Output of a DFT surrogate for materials that may not exist:

compound; method; work function of the film minus that of the substrate [eV]
P63/mmc Zn(0001) on Pm-3m HoTl(100); ML-r2SCAN+rVV10; 0.9
bcc V(100)/tetragonal Mo2B(001); ML-r2SCAN+rVV10; -1.2
delafossite PtCoO2(01-12)/CsCl-type TbZn(110); ML-r2SCAN+rVV10; 1.5
Im-3m Li(110) on P-3m1 Sb2Te(0001); ML-r2SCAN+rVV10; -1.1
tetragonal Sn(100)/hexagonal Zr5Si3(10-11); ML-r2SCAN+rVV10; 0.8
P-62m TaN(11-20) on P63/mmc Nd(0001); ML-r2SCAN+rVV10; 2.6
hexagonal Re(0001)/orthorhombic Cu2GeTe3(010); ML-r2SCAN+rVV10; 0.4
cubic YMg(100)/cubic FeCo(110); ML-r2SCAN+rVV10; -1.9